A fitted model's guesses for possibly hypothetical materials (not first-principles results).

zinc fluoride (ZnF$_{2}$) in P4$_{2}$/mnm, oxygen substituting for fluorine
functional: ML-hybrid DFT (HSE06)
remark: further charges may be stable
E(0/-) - E$_{VBM}$: 3.22 eV